Learned estimates of DFT results for materials that may not exist.

ML-r2SCAN gives intermetallic MnPd5Cu4 (P4/mmm, No. 123) a bulk modulus B of 166 GPa.

ML-r2SCAN gives MgMn2GeSi (Cmcm, No. 63) a bulk modulus B of 77 GPa.

ML-r2SCAN+rVV10 gives K2U2ZrSe6 (potassium uranium zirconium selenide) (C2/m, No. 12) a bulk modulus B of 34 GPa.

ML-r2SCAN+rVV10 predicts that In2TeS2 (I4_1md, No. 109) has a bulk modulus B of 22 GPa.

ML-r2SCAN predicts that TaMoP2N2O6 (R3m, No. 160) has a bulk modulus B of 104 GPa.

ML-r2SCAN gives intermetallic CaAlPt2Ga (I-4m2, No. 119) a bulk modulus B of 114 GPa.

ML-r2SCAN predicts that Nd3Co3Ga (Cmcm) has a bulk modulus B of 69 GPa.

ML-r2SCAN predicts that Rh2AuSn4 (R-3m) has a bulk modulus B of 111 GPa.

ML-r2SCAN+rVV10 predicts that W3InTe6S2 (P3m1, No. 156) has a bulk modulus B of 28 GPa.

ML-r2SCAN+U predicts that NH4AsP2O7 (P2_1/c, No. 14) has a bulk modulus B of 25 GPa.

ML-r2SCAN gives MgRh2O2(PO4)2 (P21/c) a bulk modulus B of 109 GPa.

ML-r2SCAN predicts that Sr3Sc2Ga5Ge4W2 (R3m) has a bulk modulus B of 76 GPa.

ML-r2SCAN predicts that Ba7MgGe2RhO12 (R-3c, No. 167) has a bulk modulus B of 88 GPa.

ML-r2SCAN predicts that Ta3Os2C3 (I4/mmm) has a bulk modulus B of 329 GPa.

ML-r2SCAN gives intermetallic Sm2Au2Pb (P4/mbm, No. 127) a bulk modulus B of 83 GPa.

ML-r2SCAN gives intermetallic Zr5Pt2Bi (I4/mcm, No. 140) a bulk modulus B of 127 GPa.